Estimated by a model fitted to DFT

Calculations on a single Fe interstitial directly beside one S atom in place of a host O atom in α-quartz SiO2 with surrogate HSE06 (remark: shallow levels aren't counted) yield a location of ε(0/-1) above the valence band edge of 7.43 eV.
Calculations on a Sn atom occupying a Hf site paired with a N atom at an interstitial site in m-HfO2 with surrogate HSE06 (remark: shallow levels aren't counted) yield a transition level above valence band (+1/-1) of 2.56 eV.
With surrogate HSE06, we obtain for As on Zr's site next to Ge on Hf's site in Hf0.5Zr0.5O2 in hafnia's polar orthorhombic form, with Hf and Zr in alternate (001) planes a binding energy of the pair in charge state +2 of 0.29 eV.
With ML-predicted HSE06, we obtain for the V_Si-Na_i pair in Si2N2O in Cmc21 (remark: shallow levels aren't counted) a 0/-1 ionization level above the VBM of 1.63 eV.